Surrogate-model predictions

The 1NN complex of substitutional C on the O site with Mo occupying one Hf site in monoclinic HfO2 (P21/c) was studied in ML-estimated HSE06, where its energy released by the reaction C_O(+4) + Mo_Hf(+2) → C_O–Mo_Hf(+6) equals -1.07 eV.